Machine-learning estimates for real and hypothetical materials (not first-principles results)

compound & space group & functional & absorptive part of the interband relative permittivity at 5 eV \\
\hline
Ag-Au-Zn compound Ag$_2$Au$_3$Zn$_8$ & P6/mmm & ML-r²SCAN & 3.48 \\
strontium yttrium tin nitride (Sr$_6$YSn$_3$N$_2$) & Cmmm & ML-r²SCAN & 5.41 \\
rhodium zinc antimonide (Rh$_3$Zn$_3$Sb) & R$\bar{3}$m & ML-r²SCAN & 6.88 \\
Au6GaSb & P4/mmm & ML-r²SCAN & 5.48 \\
magnesium rhodium boride (MgRh$_4$B$_4$) & P4$_2$/nmc & ML-r²SCAN & 8.45 \\
Mg-Sn-Ga compound Mg$_8$SnGa$_2$ & C2/m & ML-r²SCAN & 1.79 \\
strontium titanium cobalt arsenide (Sr$_3$Ti$_4$Co$_2$As$_6$) & Immm & ML-r²SCAN & 8.44 \\
Ca$_4$Fe$_4$GeAs$_2$Au$_2$ & I$\bar{4}$m2 & ML-r²SCAN & 6.40 \\